A fitted model's guesses for possibly hypothetical materials.

Ba₄Gd₁₂TiMo₁₂S₃₃O₆ (space group P1) was studied in ML-PBEsol+U, on the structure from r2SCAN, of the electrons alone, at long wavelengths, where its refractive index equals 3.17.